Q: What does ML-r2SCAN, quasi-harmonic to first order give for SnGe2P6 (P-1)?
A: The mean linear thermal expansion coefficient at 300 K from r2SCAN is 8.5 ppm/K.

Task: estimate the ML-r2SCAN result for Sr3Ir3Ga (Cmcm).
Answer: enthalpy of formation -0.43 eV/atom

Q: What does ML-HSE06 give for amorphous Al54Sc35Sr11 oxynitride with 17% N (remark: a learned potential made the glass)?
A: The predicted bandgap with tail states is 4.17 eV.

Task: estimate the ML-r2SCAN result for Rb3BaRaPaO6 (R3).
Answer: predicted band-gap energy 3.26 eV

Q: What does ML-r2SCAN+rVV10 give for Hf4AlC2S (P-6m2)?
A: The predicted band-gap energy is 0.00 eV.

Q: What does ML-r2SCAN give for a neutral vanadium vacancy defect in rhodium orthovanadate (RhVO4) (Imma) (vanadium-rich environment)?
A: The ΔE_f is 10.05 eV.

Q: What does ML-r2SCAN give for the (110) face of ZrVZn4 (P4/mmm)?
A: The electron work function is 4.24 eV.

Task: estimate the ML-r2SCAN+U result for Na2Co(AsO4)(CO3) (P21/m).
Answer: effective mass of electrons 5.8 m₀